Estimated by a model fitted to DFT

Compound & System & Functional & Remark & (+1/0) defect level above the top of the valence band [eV] \\
\hline
anatase titanium(IV) oxide & titanium-site vacancy neighboring lithium on the titanium site & estimated DFT-HSE06 & shallow levels aren't counted & 1.1 \\